crystal	theory	remark	result
Si0.46875Ge0.53125/Si0.6875Ge0.3125 on Ge(001)	ML-HSE06 + SOC	this method failed a lab check	conduction band offset ΔEc (positive if lower in Si₀.₄₆₈₇₅Ge₀.₅₃₁₂₅) -0.21 eV
interface of In₀.₈₁₂₅Ga₀.₁₈₇₅As₀.₈₇₅P₀.₁₂₅ with In₀.₁₈₇₅Ga₀.₈₁₂₅As₀.₆₈₇₅Sb₀.₃₁₂₅ grown on InP(001)	ML-HSE06 + SOC	this method failed a lab check	conduction band offset ΔEc (positive if lower in In₀.₈₁₂₅Ga₀.₁₈₇₅As₀.₈₇₅P₀.₁₂₅) 0.31 eV
interface of GaP₀.₃₇₅As₀.₆₂₅ with AlAs grown on InP(110)	ML-HSE06 + SOC	this method failed a lab check	conduction band offset ΔEc (positive if lower in GaAs₀.₆₂₅P₀.₃₇₅) 0.55 eV
In0.8125Ga0.1875As/In0.25Al0.75As0.1875Sb0.8125 on Al0.125Ga0.875Sb(001)	ML-HSE06 + SOC	this method failed a lab check	conduction band offset ΔEc (positive if lower in In₀.₈₁₂₅Ga₀.₁₈₇₅As) 1.40 eV
interface of InSb₀.₁₂₅As₀.₈₇₅ with InSb grown on In₀.₈₁₂₅Al₀.₁₈₇₅As(001)	ML-HSE06 + SOC	this method failed a lab check	conduction band offset ΔEc (positive if lower in InAs₀.₈₇₅Sb₀.₁₂₅) 0.72 eV
interface of In₀.₅Ga₀.₅As₀.₉₃₇₅P₀.₀₆₂₅ with GaSb grown on InP(001)	ML-HSE06 + SOC	this method failed a lab check	conduction band offset ΔEc (positive if lower in In₀.₅Ga₀.₅As₀.₉₃₇₅P₀.₀₆₂₅) 0.83 eV
interface of InP₀.₉₃₇₅As₀.₀₆₂₅ with In₀.₄₃₇₅Al₀.₃₇₅Ga₀.₁₈₇₅As grown on InP(110)	ML-HSE06 + SOC	this method failed a lab check	conduction band offset ΔEc (positive if lower in InAs₀.₀₆₂₅P₀.₉₃₇₅) 0.08 eV
Si0.71875Ge0.1875Sn0.09375/Ge on Si(001)	ML-HSE06 + SOC	this method failed a lab check	conduction band offset ΔEc (positive if lower in Si₀.₇₁₈₇₅Ge₀.₁₈₇₅Sn₀.₀₉₃₇₅) 0.36 eV
interface of Ge₀.₃₇₅Si₀.₆₂₅ with Ga₀.₅₆₂₅Al₀.₄₃₇₅As grown on Al₀.₁₈₇₅Ga₀.₈₁₂₅P(001)	ML-HSE06 + SOC	this method failed a lab check	conduction band offset ΔEc (positive if lower in Si₀.₆₂₅Ge₀.₃₇₅) 0.20 eV
interface of Zn₀.₅₆₂₅Cd₀.₄₃₇₅S with Ga₀.₉₃₇₅In₀.₀₆₂₅As grown on GaAs(110)	ML-HSE06 + SOC	this method failed a lab check	conduction band offset ΔEc (positive if lower in Cd₀.₄₃₇₅Zn₀.₅₆₂₅S) 0.18 eV
interface of GaSb with In₀.₈₁₂₅Al₀.₁₈₇₅As₀.₁₂₅P₀.₈₇₅ grown on AlAs₀.₃₇₅Sb₀.₆₂₅(001)	ML-HSE06 + SOC	this method failed a lab check	conduction band offset ΔEc (positive if lower in GaSb) -0.36 eV
interface of Ge₀.₇₅Si₀.₂₅ with Sn₀.₀₉₃₇₅Si₀.₉₀₆₂₅ grown on Ge(001)	ML-HSE06 + SOC	this method failed a lab check	conduction band offset ΔEc (positive if lower in Si₀.₂₅Ge₀.₇₅) -0.49 eV
GaAs0.125Sb0.875/InAs on In0.5625Ga0.4375As(110)	ML-HSE06 + SOC	this method failed a lab check	conduction band offset ΔEc (positive if lower in GaAs₀.₁₂₅Sb₀.₈₇₅) -0.77 eV
InP/In0.4375Ga0.5625As on In0.5Ga0.5As(001)	ML-HSE06 + SOC	this method failed a lab check	conduction band offset ΔEc (positive if lower in InP) -0.29 eV
interface of GaAs with Ga₀.₉₃₇₅Al₀.₀₆₂₅As grown on GaAs(110)	ML-HSE06 + SOC	this method failed a lab check	conduction band offset ΔEc (positive if lower in GaAs) 0.03 eV
interface of AlP₀.₆₈₇₅As₀.₃₁₂₅ with Ga₀.₇₅Al₀.₂₅P grown on GaAs(001)	ML-HSE06 + SOC	this method failed a lab check	conduction band offset ΔEc (positive if lower in AlAs₀.₃₁₂₅P₀.₆₈₇₅) 0.18 eV
interface of Sn₀.₀₃₁₂₅Si₀.₉₆₈₇₅ with Al₀.₀₆₂₅Ga₀.₉₃₇₅As₀.₈₁₂₅P₀.₁₈₇₅ grown on Ge(110)	ML-HSE06 + SOC	this method failed a lab check	conduction band offset ΔEc (positive if lower in Si₀.₉₆₈₇₅Sn₀.₀₃₁₂₅) 0.46 eV
interface of Al₀.₀₆₂₅In₀.₉₃₇₅As with AlAs grown on InP(001)	ML-HSE06 + SOC	this method failed a lab check	conduction band offset ΔEc (positive if lower in In₀.₉₃₇₅Al₀.₀₆₂₅As) 0.71 eV
InAs0.75Sb0.25/Zn0.4375Mg0.5625S0.1875Se0.8125 on Zn0.52Cd0.48Se(001)	ML-HSE06 + SOC	this method failed a lab check	conduction band offset ΔEc (positive if lower in InAs₀.₇₅Sb₀.₂₅) 0.95 eV
interface of Al₀.₅In₀.₅As with Ga₀.₉₃₇₅In₀.₀₆₂₅Sb grown on InP(001)	ML-HSE06 + SOC	this method failed a lab check	conduction band offset ΔEc (positive if lower in In₀.₅Al₀.₅As) 0.31 eV
interface of In₀.₅Ga₀.₅As₀.₉₃₇₅Sb₀.₀₆₂₅ with In₀.₁₂₅Al₀.₆₂₅Ga₀.₂₅As₀.₁₈₇₅Sb₀.₈₁₂₅ grown on In₀.₆₂₅Al₀.₃₇₅Sb(001)	ML-HSE06 + SOC	this method failed a lab check	conduction band offset ΔEc (positive if lower in In₀.₅Ga₀.₅As₀.₉₃₇₅Sb₀.₀₆₂₅) 1.17 eV
interface of AlSb₀.₃₇₅As₀.₆₂₅ with Al₀.₈₇₅In₀.₁₂₅P grown on GaAs(110)	ML-HSE06 + SOC	this method failed a lab check	conduction band offset ΔEc (positive if lower in AlAs₀.₆₂₅Sb₀.₃₇₅) 0.06 eV
interface of Si₀.₆₈₇₅Ge₀.₂₅Sn₀.₀₆₂₅ with Ge₀.₂₈₁₂₅Si₀.₇₁₈₇₅ grown on GaAs(001)	ML-HSE06 + SOC	this method failed a lab check	conduction band offset ΔEc (positive if lower in Si₀.₆₈₇₅Ge₀.₂₅Sn₀.₀₆₂₅) -0.11 eV
interface of Al₀.₂₅In₀.₇₅P with In₀.₄₃₇₅Al₀.₁₂₅Ga₀.₄₃₇₅As grown on InP(001)	ML-HSE06 + SOC	this method failed a lab check	conduction band offset ΔEc (positive if lower in In₀.₇₅Al₀.₂₅P) -0.48 eV